# Learned estimates of DFT results for real and hypothetical materials (not simulated directly)

We ran ML-r²SCAN+rVV10 on melt-quenched amorphous In₁₃.₉Ge₁₁.₈Sn₁₀O₆₄.₃ (remark: a learned potential made the glass) and found that its density is 6.02 g/cm³.
We ran ML-r²SCAN+rVV10 on melt-quenched amorphous Ca₂₄.₇Y₆Zr₆.₄Hf₅.₅O₅₇.₄ (remark: a learned potential made the glass) and found that its density is 4.56 g/cm³.
When melt-quenched amorphous Bi₂₁.₄Si₁₅.₅O₆₃.₁ is calculated with ML-r²SCAN+rVV10 (remark: a learned potential made the glass), the density is 6.43 g/cm³.
We ran ML-r²SCAN+rVV10 on melt-quenched amorphous Nb₂₂.₇₃B₇.₀₇Ti₀.₉₂O₆₉.₂₈ (remark: a learned potential made the glass) and found that its density is 3.80 g/cm³.